Surrogate-model predictions

Task: estimate the surrogate HSE06 result for a vacancy of Al next to interstitial Li in wurtzite AlN in P63mc.
Answer: binding energy (positive if they attract) (v_Al(-3) + Li_i(+1) → v_Al–Li_i(-2)) 3.89 eV

Q: What does estimated HSE06 give for the Mo_Sc–Nb_Sc complex in cubic Sc2O3 in Ia-3?
A: The binding energy (positive if they attract) (Mo_Sc(-1) + Nb_Sc(-1) → Mo_Sc–Nb_Sc(-2)) is 0.73 eV.

Q: What does ML-estimated HSE06 give for Ag on Zn's site next to O on Te's site in ZnTe in F-43m (remark: shallow levels aren't counted)?
A: The transition level above valence band (0/-1) is 0.25 eV.

Task: estimate the surrogate HSE06 result for the Sb_Zr–Sr_Hf complex in HfZrO4 in Pc (ordered alloy structure) (remark: shallow levels aren't counted).
Answer: transition level above valence band (+1/-1) 1.09 eV

Task: estimate the ML-predicted r²SCAN result for vanadium diffusing interstitially in ZrO2 in P21/c (monoclinic, q = +5).
Answer: migration barrier 1.94 eV

Q: What does estimated HSE06 give for Al on Ga's site next to Si on N's site in wurtzite GaN in P63mc?
A: The binding energy (positive if they attract) (Al_Ga(0) + Si_N(+5) → Al_Ga–Si_N(+5)) is 0.46 eV.

Q: What does surrogate HSE06 give for Ga on O's site next to Ti on Al's site in α-Al2O3 in R-3c?
A: The binding energy (positive if they attract) (Ga_O(+5) + Ti_Al(+1) → Ga_O–Ti_Al(+6)) is -1.59 eV.

Q: What does surrogate HSE06 give for the C_Zr–La_Si complex in zircon-type ZrSiO4?
A: The binding energy (positive if they attract) (Fermi level at the valence band's top) is 1.22 eV.

Q: What does ML-predicted HSE06 give for the Pd_Si–Sn_Si complex in Si (remark: shallow levels aren't counted)?
A: The transition level above valence band (+2/+1) is 0.05 eV.

Q: What does ML-estimated HSE06 give for the Si_Ce–H_i complex in ceria (CeO2) in Fm-3m?
A: The binding energy (positive if they attract) (Si_Ce(0) + H_i(+1) → Si_Ce–H_i(+1)) is 0.87 eV.

Q: What does estimated HSE06 give for the Cd_B–H_i complex in h-BN in P63/mmc?
A: The binding energy (positive if they attract) (Cd_B(-1) + H_i(+1) → Cd_B–H_i(0)) is 2.95 eV.

Task: estimate the surrogate r²SCAN result for diffusion of the Al_Si-v_Si complex in NiSi2 in Fm-3m (fluorite-type).
Answer: migration barrier 1.73 eV

Task: estimate the surrogate HSE06 result for a vacancy of Si next to interstitial Cr in 4H-SiC in P63mc.
Answer: binding energy (positive if they attract) (v_Si(-2) + Cr_i(+1) → v_Si–Cr_i(-1)) 4.74 eV

Q: What does ML-estimated HSE06 give for the Be_Si–N_i complex in alpha-quartz SiO2?
A: The binding energy (positive if they attract) (Be_Si(0) + N_i(+2) → Be_Si–N_i(+2)) is 3.69 eV.

Q: What does ML-HSE06 give for Si on O's site next to interstitial Mn in HfSiO4 in I41/amd?
A: The binding energy (positive if they attract) (Si_O(-1) + Mn_i(+1) → Si_O–Mn_i(0)) is 3.07 eV.

Task: estimate the ML-predicted HSE06 result for the C_O–Y_In complex in cubic In2O3 (remark: shallow levels aren't counted).
Answer: transition level below conduction band (+4/+2) 0.38 eV

Task: estimate the ML-r²SCAN result for diffusion of the Nb_Ir-v_Ir complex in Ir.
Answer: migration barrier 2.47 eV

Task: estimate the ML-predicted HSE06 result for the Ti_Si–Ti_Si complex in beta-Si3N4 in P63/m (remark: shallow levels aren't counted).
Answer: transition level above valence band (-1/-2) 4.19 eV

Task: estimate the surrogate HSE06 result for Zn diffusing interstitially in C in Fd-3m (diamond-cubic, q = +2).
Answer: migration barrier 1.27 eV

Task: estimate the ML-HSE06 result for the Mg_Zn–Nb_Zn complex in ZnO.
Answer: binding energy (positive if they attract) (Mg_Zn(0) + Nb_Zn(+2) → Mg_Zn–Nb_Zn(+2)) 0.03 eV

Task: estimate the ML-estimated HSE06 result for the Ga_La–O_i complex in hexagonal La2O3 (remark: shallow levels aren't counted).
Answer: transition level below conduction band (0/-2) 3.29 eV

Q: What does ML-predicted HSE06 give for the Mn_Hf–Nb_Hf complex in monoclinic HfO2 in P21/c?
A: The binding energy (positive if they attract) (Mn_Hf(-1) + Nb_Hf(+1) → Mn_Hf–Nb_Hf(0)) is 0.4 eV.

Task: estimate the surrogate HSE06 result for the O_N–Ta_Si complex in sinoite (Si2N2O).
Answer: binding energy (positive if they attract) (O_N(+1) + Ta_Si(0) → O_N–Ta_Si(+1)) 0.92 eV

Q: What does ML-estimated HSE06 give for the C_i–Cu_i complex in rutile GeO2 (remark: shallow levels aren't counted)?
A: The transition level above valence band (+2/+1) is 2.22 eV.

Q: What does ML-HSE06 give for the Al_Y–Mg_Y complex in cubic Y2O3?
A: The binding energy (positive if they attract) (Al_Y(0) + Mg_Y(-1) → Al_Y–Mg_Y(-1)) is 0.21 eV.

Task: estimate the ML-predicted HSE06 result for the Al_W–Cl_i complex in tungstenite (WS2) in P63/mmc.
Answer: binding energy (positive if they attract) (Al_W(-2) + Cl_i(+1) → Al_W–Cl_i(-1)) 1.82 eV

Q: What does ML-predicted HSE06 give for Ag on In's site next to a vacancy of P in zinc-blende InP in F-43m (remark: shallow levels aren't counted)?
A: The transition level above valence band (+1/-1) is 0.71 eV.

Task: estimate the surrogate HSE06 result for the C_O–Ta_Be complex in bromellite (BeO).
Answer: binding energy (positive if they attract) (C_O(0) + Ta_Be(+2) → C_O–Ta_Be(+2)) 3.51 eV

Task: estimate the ML-predicted HSE06 result for Al on Ga's site next to C on Ga's site in zinc-blende GaP in F-43m (remark: shallow levels aren't counted).
Answer: transition level above valence band (+1/0) 1.56 eV

Task: estimate the ML-HSE06 result for the Na_i–O_i complex in Ge.
Answer: binding energy (positive if they attract) (Na_i(+1) + O_i(0) → Na_i–O_i(+1)) 0.37 eV

Task: estimate the estimated HSE06 result for Na on Mo's site next to interstitial Cu in 2H-MoS2 in P63/mmc (remark: shallow levels aren't counted).
Answer: transition level above valence band (0/-1) 0.32 eV

Q: What does ML-HSE06 give for the Hf_Ti–Na_Sr complex in tetragonal SrTiO3?
A: The binding energy (positive if they attract) (Fermi level at the host's own trapped hole's level) is 0.04 eV.